Learned estimates of DFT results for materials that may not exist (not simulated directly):

When V3Al2BO12 in #2 (at T = 300 K) is calculated with ML-r2SCAN, the frequency at 90% cumulative lattice thermal conductivity is 280 cm^-1. We ran ML-r2SCAN on NiP2TeO8 in #11 (at T = 300 K) and found that its frequency at 90% cumulative lattice thermal conductivity is 172 cm^-1. When Pt4S7OF4 in #84 (at T = 300 K) is calculated with ML-r²SCAN+rVV10, the frequency at 90% cumulative lattice thermal conductivity is 123 cm^-1. When PbY2La2O8 in #15 (at T = 300 K) is calculated with ML-r2SCAN, the frequency at 90% cumulative lattice thermal conductivity is 158 cm^-1. When Hf2O3Se in #4 (at T = 300 K) is calculated with ML-r²SCAN+rVV10, the frequency at 90% cumulative lattice thermal conductivity is 175 cm^-1. When FeCu2GeTe2Se2 in #119 (at T = 300 K) is calculated with ML-r²SCAN+rVV10, the frequency at 90% cumulative lattice thermal conductivity is 75 cm^-1. When Ba2Sr2PtO6 in F-43m (at 300 K) is calculated with ML-r2SCAN, the frequency at 90% cumulative lattice thermal conductivity is 166 cm^-1. When Sr4GeTe2 in #55 (at T = 300 K) is calculated with ML-r²SCAN+rVV10, the frequency at 90% cumulative lattice thermal conductivity is 99 cm^-1. When DyErH4O4F2 in P4212 (at 300 K) is calculated with ML-r²SCAN+rVV10, the frequency at 90% cumulative lattice thermal conductivity is 125 cm^-1. When Tl2HCl3 in #2 (at T = 300 K) is calculated with ML-r²SCAN+rVV10, the frequency at 90% cumulative lattice thermal conductivity is 85 cm^-1. When Au4SrSe7 in #31 (at T = 300 K) is calculated with ML-r2SCAN, the frequency at 90% cumulative lattice thermal conductivity is 69 cm^-1. We ran ML-r2SCAN on InLuO2S in #99 (at T = 300 K) and found that its frequency at 90% cumulative lattice thermal conductivity is 179 cm^-1. When CaMn(BO3)2 in R-3 (at 300 K) is calculated with ML-r²SCAN+U, the frequency at 90% cumulative lattice thermal conductivity is 240 cm^-1. When CuBrO4H in #62 (at T = 300 K) is calculated with ML-r²SCAN+rVV10, the frequency at 90% cumulative lattice thermal conductivity is 175 cm^-1. We ran ML-r2SCAN on GaBaBO4 in #11 (at T = 300 K) and found that its frequency at 90% cumulative lattice thermal conductivity is 270 cm^-1. When FeBaO2 in #2 (at T = 300 K) is calculated with ML-r²SCAN+U, the frequency at 90% cumulative lattice thermal conductivity is 160 cm^-1. We ran ML-r²SCAN+rVV10 on Ga3InS3 in #58 (at T = 300 K) and found that its frequency at 90% cumulative lattice thermal conductivity is 93 cm^-1. When TaNiF7 in #5 (at T = 300 K) is calculated with ML-r2SCAN, the frequency at 90% cumulative lattice thermal conductivity is 186 cm^-1. When NbPd7Zn7KF48 in #1 (at T = 300 K) is calculated with ML-r2SCAN, the frequency at 90% cumulative lattice thermal conductivity is 114 cm^-1. We ran ML-r2SCAN on Y4TeSe4S in #71 (at T = 300 K) and found that its frequency at 90% cumulative lattice thermal conductivity is 127 cm^-1. When AlBiBaTe4 in #125 (at T = 300 K) is calculated with ML-r²SCAN+rVV10, the frequency at 90% cumulative lattice thermal conductivity is 82 cm^-1. When Mn2Mg3Sr4SN6 in #63 (at T = 300 K) is calculated with ML-r2SCAN, the frequency at 90% cumulative lattice thermal conductivity is 207 cm^-1. We ran ML-r2SCAN on ZnBeBaGe2P6 in #9 (at T = 300 K) and found that its frequency at 90% cumulative lattice thermal conductivity is 128 cm^-1. We ran ML-r²SCAN+rVV10 on ZnCdSe2 in #160 (at T = 300 K) and found that its frequency at 90% cumulative lattice thermal conductivity is 85 cm^-1. When MnAgF6 in P-1 (at 300 K) is calculated with ML-r²SCAN+U, the frequency at 90% cumulative lattice thermal conductivity is 219 cm^-1. We ran ML-r²SCAN+U on Sn3FeF15 in #167 (at T = 300 K) and found that its frequency at 90% cumulative lattice thermal conductivity is 174 cm^-1. We ran ML-r²SCAN+U on Fe2Mg3CaSb2O12 in #201 (at T = 300 K) and found that its frequency at 90% cumulative lattice thermal conductivity is 190 cm^-1. When Ti3K12GeO14 in #14 (at T = 300 K) is calculated with ML-r2SCAN, the frequency at 90% cumulative lattice thermal conductivity is 147 cm^-1. We ran ML-r²SCAN+U on MoNbCo2Ba4O12 in #65 (at T = 300 K) and found that its frequency at 90% cumulative lattice thermal conductivity is 235 cm^-1. We ran ML-r2SCAN on Hf3Sr3Ge6N14 in #148 (at T = 300 K) and found that its frequency at 90% cumulative lattice thermal conductivity is 230 cm^-1. We ran ML-r²SCAN+U on Cr2Ca2Na2H3F9 in #163 (at T = 300 K) and found that its frequency at 90% cumulative lattice thermal conductivity is 176 cm^-1. We ran ML-r²SCAN+rVV10 on BaSr2Ac4Se11 in C2/m (at 300 K) and found that its frequency at 90% cumulative lattice thermal conductivity is 88 cm^-1.